Surrogate-model predictions

I41/amd YSi2(103) on Pm-3m TiIr3(100) by ML-estimated r2SCAN+rVV10 => interfacial work of separation 5.49 J/m2
P63/mmc NbSe2(0001) on P41212 Ti5Si4(100) by ML-estimated r2SCAN+rVV10 => interfacial work of separation 1.94 J/m2
Ba₃SnO(110)/V(110) junction by ML-estimated r2SCAN+rVV10 => interfacial work of separation 1.04 J/m2
Im-3m W(110) on Fm-3m LaSb(100) by ML-estimated r2SCAN+rVV10 => interfacial work of separation 2.31 J/m2
Fe₂B(001)/TmTl(100) junction by ML-estimated r2SCAN+rVV10 => interfacial work of separation 4.15 J/m2
C2/c BiVO4(110) on Fm-3m KBr(100) by ML-estimated r2SCAN+rVV10 => interfacial work of separation 0.35 J/m2
Co₂Si(100)/MgAu(110) junction by ML-estimated r2SCAN+rVV10 => interfacial work of separation 2.79 J/m2
K(100)/IrO₂(100) junction by ML-estimated r2SCAN+rVV10 => interfacial work of separation 2.58 J/m2
P6/mmm ThNi2(10-10) on P-3m1 SrMg2Sb2(0001) by ML-estimated r2SCAN+rVV10 (remark: this method failed a lab check: work of separation) => interfacial work of separation 2.09 J/m2
Fd-3m ZrW2(100) on I4/mmm Mn2Au(001) by ML-estimated r2SCAN+rVV10 => interfacial work of separation 4.49 J/m2
R-3c Ti2O3(01-12) on P-3m1 SiTe2(01-11) by ML-estimated r2SCAN+rVV10 => interfacial work of separation 0.99 J/m2
P6/mmm YGa2(0001) on P42/nmc ZrO2(001) by ML-estimated r2SCAN+rVV10 (remark: this method failed a lab check: work of separation) => interfacial work of separation 2.17 J/m2
Nb₃B₄(101)/InTe(100) junction by ML-estimated r2SCAN+rVV10 => interfacial work of separation 2.13 J/m2
Pbcn Mo2C(111) on P21/m Zn3Mo2O9(101) by ML-estimated r2SCAN+rVV10 (remark: this method failed a lab check: work of separation) => interfacial work of separation 2 J/m2
Zn(0001) bonded to YB₂(101̄1) by ML-estimated r2SCAN+rVV10 (remark: this method has passed no lab check, and failed one on pairs that react) => interfacial work of separation 2.06 J/m2
F-43m NiMnSb(111) on R3m InSe(0001) by ML-estimated r2SCAN+rVV10 (remark: this method failed a lab check: work of separation) => interfacial work of separation 1.46 J/m2